Rough figures, taken from calculations and perturbed at random

When a vacancy on the Ca sublattice (VCa) in calcium fluoride (Fm-3m, #225) is calculated with approximate HSE (remark: the host may rearrange around v_Ca(+1); a lower state of v_Ca(+1) may be missing; the host may rearrange around v_Ca(0)), the (+/0) thermodynamic transition level above the valence band edge is 1.22 eV.
We ran approximate HSE on a C–N defect pair (CO–NO) in α-quartz silica (P3221, #154) (remark: C_O–N_O(-1) has rearranged away from the named sites; C_O–N_O(-1) may not be converged) and found that its pair binding energy ((C_O-N_O)′ formed from C_O^{×} + N_O′, energy cost of separating the pair) is 1.13 eV.
When Hf on Zr's site next to interstitial H in monoclinic ZrO2 (P21/c) is calculated with approximate HSE, the (+/-) thermodynamic transition level above the valence band edge is 4.33 eV.
When vacancy-assisted diffusion of substitutional Ti on Zn sites in zinc telluride (F-43m, #216) (zinc-blende, q=0) is calculated with approximate HSE, the 3D migration barrier is 1.57 eV.
We ran approximate HSE on a Si-on-Hf antisite (SiHf) in zircon-type hafnium silicate and found that its (-/2-) thermodynamic transition level above the valence band edge is 5.4 eV.
When a C–N defect pair (CAl–NO) in α-alumina (R-3c, #167) is calculated with approximate HSE (remark: C_Al–N_O(-6) can rearrange into a lower defect; C_Al–N_O(-6) has rearranged away from the named sites; some electrons of C_Al–N_O(-6) may be the host's own; C_Al–N_O(-6) may not be converged; the host may rearrange around C_Al–N_O(-6); the host may rearrange around C_Al(-3)), the pair binding energy (Fermi energy at the conduction band edge, energy cost of separating the pair) is 0.1 eV.
When Sc on Hf's site next to interstitial H in HfO2 (Pca21) is calculated with approximate HSE (remark: the host may rearrange around Sc_Hf(+1)), the pair binding energy (Fermi level at the host's own trapped hole's level, energy cost of separating the pair) is -0.17 eV.
We ran approximate HSE on a sulfur–zinc divacancy (VS–VZn) in cubic zinc sulfide and found that its pair binding energy (Fermi energy at mid-gap, energy cost of separating the pair) is 2.62 eV.
We ran approximate HSE on C on N's site in wurtzite GaN (P63mc) (remark: the host may rearrange around C_N(+3)) and found that its (3+/+) thermodynamic transition level above the valence band edge is -0.03 eV.
When an oxygen divacancy (VO–VO) in sinoite (disilicon dinitride oxide) is calculated with approximate HSE (remark: v_O–v_O(+4) may not be converged), the pair binding energy (Fermi energy at the valence band edge, energy cost of separating the pair) is -1.82 eV.
When a Ta–H defect pair (Ta_W–H_i) in 2H-tungsten diselenide (P63/mmc, #194) is calculated with approximate HSE, the pair binding energy ((Ta_W-H_i)^{×} formed from Ta_W′ + H_i^{•}, energy cost of separating the pair) is 0.61 eV.
We ran approximate HSE on C on S's site next to C on S's site in 2H-MoS2 (P63/mmc) and found that its pair binding energy ((C_S-C_S)′ formed from C_S′ + C_S^{×}, energy cost of separating the pair) is 1.04 eV.
We ran approximate HSE on a selenium–zinc divacancy (VSe–VZn) in cubic zinc selenide and found that its pair binding energy (Fermi energy at mid-gap, energy cost of separating the pair) is 2.28 eV.
When a P–vacancy defect pair (PSi–VO) in zircon (ZrSiO4) is calculated with approximate HSE, the (-/3-) thermodynamic transition level below the conduction band edge is 1.09 eV.
When an Al–N defect pair (AlGa–NO) in IGZO (P2/m, #10) (modeled as an ordered alloy) is calculated with approximate HSE, the pair binding energy (neutral defects, energy cost of separating the pair) is 0.17 eV.
When Ge on C's site next to Mg on C's site in C (Fd-3m) is calculated with approximate HSE, the pair binding energy ((Ge_C-Mg_C)^{•} formed from Ge_C^{×} + Mg_C^{•}, energy cost of separating the pair) is 2.17 eV.
We ran approximate r²SCAN on Ge hopping between interstitial positions in gallium arsenide (F-43m, #216) (zinc-blende, q=+2) and found that its 3D migration barrier is 1.19 eV.
When Au migration by the vacancy mechanism in Al (Fm-3m) (fcc, on Al's site, paired with a vacancy of Al) is calculated with approximate r²SCAN, the 3D migration barrier is 0.54 eV.
We ran approximate r²SCAN on Ni hopping between interstitial positions in tungsten disulfide (P63/mmc, #194) (bulk 2H, q=0) and found that its E_m in the (0 0 1) plane is 1.2 eV.
We ran approximate r²SCAN on vacancy-assisted diffusion of substitutional Re on Ta sites in tantalum (Im-3m, #229) (bcc) and found that its 3D migration barrier is 1.6 eV.
When an Al–F defect pair (Al_Ge–F_i) in diamond-cubic germanium is calculated with approximate HSE, the pair binding energy (neutral defects, energy cost of separating the pair) is 1.68 eV.
We ran approximate HSE on N on O's site next to a vacancy of O in rutile GeO2 (P42/mnm) and found that its pair binding energy (Fermi energy at the conduction band edge, energy cost of separating the pair) is 0.32 eV.
We ran approximate HSE on a C–vacancy defect pair (CB–VB) in c-boron nitride and found that its pair binding energy (Fermi energy at mid-gap, energy cost of separating the pair) is 1.77 eV.
We ran approximate HSE on a Te–vacancy defect pair (TeAs–VAl) in B3 aluminum arsenide (remark: v_Al can rearrange into a lower defect) and found that its pair binding energy ((Te_As-V_Al)′ formed from Te_As^{•} + V_Al′′, energy cost of separating the pair) is 1.68 eV.